{"compound": "Be5Au on top of AlGaN2(000-1)", "method": "ML-r2SCAN with HSE06 band edges", "remark": "this method failed a lab check", "φ_Bn [eV]": 1.77}